CaZn2Te3 (space group No. 9), Sc on the Ca site by ML-r²SCAN+rVV10 with HSE06 band edges (remark: further charges may be stable) → transition level above valence band (0/-1) 2.35 eV
4H-SiC–a-Y0.9Si0.1O1.33N0.15 interface by ML-r²SCAN with hybrid band edges (remark: a learned potential made the glass; this method failed a lab check) → electron barrier 0.30 eV
amorphous Ta49S39Al12 oxide by ML-DFT (r2SCAN) (remark: a learned potential made the glass) → estimated gap with tail states 3.53 eV
Au2O3 (space group Fdd2), interstitial Cu by ML-r²SCAN with HSE06 band edges (remark: further charges may be stable) → transition level above valence band (+1/0) 2.21 eV
Al0.8125Ga0.1875As0.4375Sb0.5625–AlAs1−xSbx (x = 0.375) heterointerface on GaSb(001) by ML-HSE06+SOC (remark: this method failed a lab check) → hole barrier from the first layer into the second 0.11 eV
BeS (space group No. 216), Li on the Be site by ML-r²SCAN with HSE06 band edges (remark: further charges may be stable) → transition level above valence band (0/-1) 0.79 eV
amorphous Y–Si–Sc–O–N (18.2 at.% Y, 14.4 at.% Si, 5.3 at.% Sc, 57.7 at.% O and 4.3 at.% N) by an ML model of a learned potential → density 4.08 g/cm³
Cd2GeAs4(001) [Pnma] deposited on GaN(10-10) [P6_3mc] by ML-r²SCAN+rVV10 with HSE06 band edges → valence offset (film less substrate) 1.61 eV
MgCdPo2 (space group R3m), Mg migration by the interstitial mechanism, charge: 2, path: the easiest by ML-HSE06 on a learned potential's paths → migration barrier 0.58 eV
LaReZn (space group No. 63), (112) surface plane by ML-DFT (r2SCAN) → work function 3.13 eV
Im-3m Nb(110) on F-43m BP(111)B by ML-r²SCAN+rVV10 with HSE06 band edges (remark: this method failed a lab check) → electron barrier 0.88 eV
amorphous Si82Ca18 oxynitride with 55% N by ML-DFT (r2SCAN) (remark: a learned potential made the glass) → static dielectric constant 8.4